Machine-learning estimates, not calculations

Compound & Symmetry & Case & Method & Result \\
\hline
ordered Hf0.5Zr0.5O2 & Pc & barium–oxygen defect pair (Ba(Zr)–O(i)), ordered arrangement of the alloy atoms & estimated HSE06 hybrid DFT & binding energy of the complex (> 0 is attractive) for (Ba(Zr)-O(i))^0 from Ba(Zr)^0 + O(i)^0 1.39 eV \\
alpha-Al2O3 & R-3c & nitrogen–strontium defect pair (N(O)–Sr(Al)) & ML-estimated HSE06 hybrid DFT & binding energy of the complex (> 0 is attractive) for (N(O)-Sr(Al))^+3 from N(O)^+3 + Sr(Al)^0 2.76 eV \\
monoclinic HfO2 & P2_1/c & aluminum–arsenic defect pair (Al(Hf)–As(Hf)) & estimated HSE06 hybrid DFT & binding energy of the complex (> 0 is attractive) for (Al(Hf)-As(Hf))^-4 from Al(Hf)^-1 + As(Hf)^-3 -0.13 eV \\
InGaZnO4 & P2/m & gallium–germanium defect pair (Ga(Zn)–Ge(Zn)), ordered arrangement of the alloy atoms & ML-estimated HSE06 hybrid DFT & binding energy of the complex (> 0 is attractive) for neutral defects -0.71 eV \\
4H-SiC & P63mc & Al on Si's site next to Al on Si's site & ML-estimated HSE06 hybrid DFT & binding energy of the complex (> 0 is attractive) for (Al(Si)-Al(Si))^-1 from Al(Si)^-1 + Al(Si)^0 0.15 eV \\
beta-Si3N4 & - & lutetium–titanium defect pair (Lu(Si)–Ti(Si)) & ML-HSE06 hybrid DFT & binding energy of the complex (> 0 is attractive) for (Lu(Si)-Ti(Si))^-3 from Lu(Si)^-1 + Ti(Si)^-2 -0.85 eV \\
GaAs & - & boron–yttrium defect pair (B(Ga)–Y(Ga)) & estimated HSE06 hybrid DFT & binding energy of the complex (> 0 is attractive) for neutral defects 0.18 eV \\
wurtzite ZnO & - & B on Zn's site next to In on Zn's site & surrogate HSE06 hybrid DFT & binding energy of the complex (> 0 is attractive) for (B(Zn)-In(Zn))^+2 from B(Zn)^+1 + In(Zn)^+1 -0.36 eV \\
InP & - & tellurium–tellurium defect pair (Te(P)–Te(P)) & surrogate HSE06 hybrid DFT & binding energy of the complex (> 0 is attractive) for (Te(P)-Te(P))^+2 from Te(P)^+1 + Te(P)^+1 -0.36 eV \\
α-quartz SiO2 & P3221 & O on Si's site next to interstitial F & ML-HSE06 hybrid DFT & binding energy of the complex (> 0 is attractive) for neutral defects 3.7 eV \\
MgO & - & titanium–lithium defect pair (Ti(Mg)–Li(i)) & estimated HSE06 hybrid DFT & binding energy of the complex (> 0 is attractive) for (Ti(Mg)-Li(i))^+1 from Ti(Mg)^0 + Li(i)^+1 0.24 eV \\
GaN & - & copper–germanium defect pair (Cu(Ga)–Ge(Ga)) & surrogate HSE06 hybrid DFT & binding energy of the complex (> 0 is attractive) for neutral defects 3.05 eV \\
CdTe & - & aluminum–tungsten defect pair (Al(Cd)–W(Cd)) & ML-predicted HSE06 hybrid DFT & binding energy of the complex (> 0 is attractive) for neutral defects 0.1 eV \\
AlN & - & iron–hafnium defect pair (Fe(Al)–Hf(Al)) & ML-HSE06 hybrid DFT & binding energy of the complex (> 0 is attractive) for Fermi level in the middle of the gap 0.27 eV \\
AlAs & - & magnesium–nickel defect pair (Mg(Al)–Ni(Al)) & ML-HSE06 hybrid DFT & binding energy of the complex (> 0 is attractive) for neutral defects 0.47 eV \\
2H-WSe2 & P6_3/mmc & arsenic–iron defect pair (As(W)–Fe(W)) & estimated HSE06 hybrid DFT & binding energy of the complex (> 0 is attractive) for Fermi level in the middle of the gap 0.02 eV \\